Properties predicted by machine learning for real and hypothetical materials (not calculations)

When ordered Li$_{0.4}$K$_{0.6}$Br (space group C2/m) is calculated with ML-r2SCAN+rVV10, the distance to the next valence band is 0.020 eV. When YMgPbI (space group R-3m) is calculated with ML-r2SCAN+rVV10, the distance to the next valence band is 0.000 eV.